formula	symmetry	case	method	result
triclinic Li₂Mn₅O₁₀	P-1	-	ML-r²SCAN+U	predicted electronic band gap 1.08 eV
orthorhombic Se₁₁Ta₅	Cmcm	(151) surface	ML-r²SCAN+rVV10	surface energy per unit area 0.26 J/m2
Ta₂AlC on a β-Ga₂O₃(100) substrate	-	-	ML-DFT (r2SCAN)	interface energy -1.23 J/m2
tetragonal AlCuSn₂Ti₄	I-4	-	ML-hybrid DFT (HSE06)	predicted electronic band gap 0.00 eV